Properties predicted by machine learning for known or invented materials (not first-principles results).

With ML-r2SCAN+rVV10 with HSE06 band edges, we obtain for P-421m BaTe3(001) on I4/mmm Ba2SnO4(001) a barrier height for holes going from BaTe3 to Ba2SnO4 of -0.17 eV.
Calculations on the tantalum niobium cobalt boride Ta9Nb10Co6B12 (Im-3m, no. 229) with ML-DFT (r2SCAN) yield a ΔHf of -0.58 eV/atom.
Calculations on the (0001) surface of MgTe (P63mc) with ML-DFT (r2SCAN) yield an ionization potential of 6.07 eV.
With ML-r2SCAN+D3, we obtain for amorphous Ge13Sb8Se44Te35 (remark: a learned potential made the glass) a form. energy of -0.04 eV/atom.
With ML-RPBE, we obtain for the (110) surface plane of calcium silver telluride Ca3AgTe4 (Pm-3m, no. 221) a RPBE-calculated chlorine adsorption energy ΔE_Cl* of -0.71 eV.
With ML-r2SCAN+rVV10, we obtain for cubic ZnS(111)A on a K2O(111) substrate (remark: this method failed a lab check) a work per unit area to separate the interface into two free surfaces of 0.86 J/m2.
With ML-DFT (r2SCAN), we obtain for MoRh3 on ZnTe(110) an interface energy E_int of 1.11 J/m2.
With ML-r2SCAN+rVV10 with HSE06 band edges, we obtain for a LaN(100)/SrO(100) stack a barrier height for holes going from LaN to SrO of 2.34 eV.
With ML-r2SCAN+U, we obtain for a neutral O vacancy in V4O5 (I4/m) (O-rich) an E_f of 5.78 eV.
Calculations on an amorphous SiO2–HfO2 dielectric stack incorporating a layer of Ca–Ra–O with cation fractions of 50% Ca and 50% Ra with ML-DFT (r2SCAN) (remark: a learned potential made the glass; this method failed a lab check; the HfO2 is largely crystalline) yield a threshold voltage shift ΔVth of -1.051 V.
With ML-r2SCAN+rVV10, we obtain for P2SeSi2 (Cmc21, no. 36) an elastic shear modulus of 35.0 GPa.
With ML-r2SCAN+rVV10, we obtain for MgSiAs2(100) on a cubic ZnS(110) substrate (remark: this method failed a lab check) a work per unit area to separate the interface into two free surfaces of 0.73 J/m2.